According to ML-r2SCAN+rVV10, SnPdBaSb(110) surface (Cmcm) has an E_surf of 0.8 J/m^2.
According to ML-r2SCAN+rVV10 with HSE06 band edges, Os(0001) on PbF2(111) (fluorite structure) has an electron injection barrier of 2.6 eV.
At the ML-r²SCAN level, the (105) surface of VPd4Pt3 (Immm) shows a WF of 5.1 eV.
At the ML-r2SCAN+rVV10 level, CoAu3(NH3)6(CN)6·2H2O (P-1) shows a mh of 2.9 mₑ.
At the ML-r2SCAN+rVV10 level, Ca2SnO4(010) grown on Pd(111) (remark: this method failed a lab check) shows a W_sep of 1.9 J/m^2.
At the ML-r2SCANh level, BeAg2SiSe4 (I-4) shows a ΔHf of -0.5 eV atom⁻¹.
According to ML-r2SCAN+rVV10, amorphous Hf46Al41Nb13 oxide (remark: a learned potential made the glass) has an energy of formation ΔEf of -3.4 eV atom⁻¹.
According to ML-r²SCAN, W2Rh4Pt4Ni3Al5 (P3m1) has an unscreened plasma frequency of 2.7 eV.
At the ML-r2SCAN+rVV10 with HSE06 band edges level, LaRh2(110)/TiO2(112) (I4_1/amd) (remark: this method failed a lab check) shows an electron injection barrier of 0.2 eV.
According to ML-HSE, Pb5Pd18In8Ca3 (P4/mmm) has an estimated band gap of 0.0 eV.
According to ML-r2SCAN+rVV10, amorphous MgO-HfO2 (42 mol% HfO2, balance MgO) (remark: a learned potential made the glass) has an elastic modulus of 138 GPa.
According to ML-HSE06 + spin-orbit coupling, the interface of AlxGa1−xAs (x = 0.6875) with GaAs, strained to Al0.375Ga0.625P (110) (remark: this method failed a lab check) has a CBO (GaAs relative to Al0.6875Ga0.3125As) of 0.3 eV.
According to ML-r2SCAN with HSE06 band edges, Li_O in Cd2SO6H2 (C2/c) (optimal growth conditions for forming the defect) (remark: further charges may be stable) has a ΔHf (EF = E_VBM + Eg/2) of 1.2 eV.
At the ML-evGW0 level, YScS3 (Cmcm) shows an estimated band gap of 1.9 eV.
According to ML-r²SCAN, Cu2GeS3 (Cmc21) (at 300 K) has a lattice thermal conductivity κ_pure of isotopically pure material of 7 W/mK.
According to ML-r2SCAN+rVV10, amorphous N47Si43O10 (density 3.077 g/cm³) (remark: a learned potential made the glass) has an energy of formation ΔEf of -1.3 eV atom⁻¹.